Machine-learning estimates, not calculations

When P-4m2 CdZnTe2(112) [zincblende (110)] on P42/nmc ZrO2(100) is calculated with estimated r2SCAN+rVV10, the work per unit area to separate the interface into two free surfaces is 0.55 J m-2.
When P42/mnm CrO2(101) on Fd-3m LuIr2(111) is calculated with estimated r2SCAN+rVV10, the work per unit area to separate the interface into two free surfaces is 3.51 J m-2.
When Pm-3m HoRh(110) on Pm-3n Mo3Ga(110) is calculated with estimated r2SCAN+rVV10, the work per unit area to separate the interface into two free surfaces is 3.92 J m-2.
We ran estimated r2SCAN+rVV10 on Pm-3m MgAg (100)/Pnma BaCl<sub>2</sub> (001) (remark: this method failed a lab check: work of separation) and found that its work per unit area to separate the interface into two free surfaces is 0.43 J m-2.
We ran estimated r2SCAN+rVV10 on I4/mcm Ir<sub>3</sub>Si (001)/P-31m PbSb<sub>2</sub>O<sub>6</sub> (10-12) (remark: this method failed a lab check: work of separation) and found that its work per unit area to separate the interface into two free surfaces is 2.3 J m-2.
We ran estimated r2SCAN+rVV10 on I4/mcm TiSb<sub>2</sub> (112)/P6<sub>3</sub>/mmc Ti (0001) and found that its work per unit area to separate the interface into two free surfaces is 3.06 J m-2.
When P4/nmm ZrSiS(001) on Cmcm ScGe(001) is calculated with estimated r2SCAN+rVV10, the work per unit area to separate the interface into two free surfaces is 1.02 J m-2.
When R-3m RbTmS<sub>2</sub> (10-14)/P3<sub>1</sub>21 Te (10-10) is calculated with estimated r2SCAN+rVV10, the work per unit area to separate the interface into two free surfaces is 0.39 J m-2.
When Fm-3m LaH<sub>2</sub> (111)/Cmcm ZrTe<sub>5</sub> (010) is calculated with estimated r2SCAN+rVV10, the work per unit area to separate the interface into two free surfaces is 1.52 J m-2.
We ran estimated r2SCAN+rVV10 on Fm-3m TbAs (100)/Ima2 Sr<sub>2</sub>In<sub>2</sub>O<sub>5</sub> (100) (remark: this method failed a lab check: work of separation) and found that its work per unit area to separate the interface into two free surfaces is 2.26 J m-2.
When P6<sub>3</sub>/mmc Sr (10-11)/Pnma Cr<sub>3</sub>C<sub>2</sub> (001) is calculated with estimated r2SCAN+rVV10, the work per unit area to separate the interface into two free surfaces is 1.87 J m-2.
We ran estimated r2SCAN+rVV10 on Pnma TiB (001)/I4/m Ti<sub>5</sub>Te<sub>4</sub> (110) and found that its work per unit area to separate the interface into two free surfaces is 1.88 J m-2.
We ran estimated r2SCAN+rVV10 on Fm-3m Rb<sub>2</sub>Se (111)/P3<sub>1</sub>21 GaPO<sub>4</sub> (10-12) and found that its work per unit area to separate the interface into two free surfaces is 0.67 J m-2.
We ran estimated r2SCAN+rVV10 on Pm-3m NiAl (110)/Fm-3m HoS (100) and found that its work per unit area to separate the interface into two free surfaces is 1.57 J m-2.
We ran estimated r2SCAN+rVV10 on Fm-3m ScSb(100) on Fm-3m Al(110) and found that its work per unit area to separate the interface into two free surfaces is 1.09 J m-2.
We ran estimated r2SCAN+rVV10 on I4/mmm WSi<sub>2</sub> (110)/Pm-3m VRh<sub>3</sub> (110) and found that its work per unit area to separate the interface into two free surfaces is 4.7 J m-2.
We ran estimated r2SCAN+rVV10 on P6<sub>3</sub>/mmc Ti<sub>2</sub>InN (0001)/Fm-3m LiBr (100) (remark: this method failed a lab check: work of separation) and found that its work per unit area to separate the interface into two free surfaces is 0.81 J m-2.
When Fd-3m LuIr<sub>2</sub> (100)/Pnma Ca<sub>2</sub>Si (001) is calculated with estimated r2SCAN+rVV10 (remark: this method failed a lab check: work of separation), the work per unit area to separate the interface into two free surfaces is 2.57 J m-2.
We ran estimated r2SCAN+rVV10 on R-3m RbNdSe<sub>2</sub> (10-14)/P6<sub>3</sub>/mmc Na<sub>3</sub>P (10-10) and found that its work per unit area to separate the interface into two free surfaces is 0.46 J m-2.
We ran estimated r2SCAN+rVV10 on Pm-3n V<sub>3</sub>Ge (111)/P-62m CaAgP (0001) (remark: this method failed a lab check: work of separation) and found that its work per unit area to separate the interface into two free surfaces is 1.66 J m-2.
When the Cu<sub>3</sub>Au (111)–ScN (001) interface is calculated with estimated r2SCAN+rVV10 (remark: this method failed its lab check), the reversible work per unit area to separate the interface into two free surfaces is 1.45 J m-2.
We ran estimated r2SCAN+rVV10 on the K (110)–PbWO<sub>4</sub> (001) interface (remark: this method failed a lab check: a work of adhesion's change between two substrates) and found that its reversible work per unit area to separate the interface into two free surfaces is 0.85 J m-2.
When Pm-3n Nb3Ge(100) on Fm-3m CsH(100) is calculated with estimated r2SCAN+rVV10 (remark: this method failed a lab check: work of separation), the work per unit area to separate the interface into two free surfaces is 1.06 J m-2.
When Fm-3m Ca (100)/Immm LiC (101) is calculated with estimated r2SCAN+rVV10 (remark: this method failed a lab check: work of separation), the work per unit area to separate the interface into two free surfaces is 0.97 J m-2.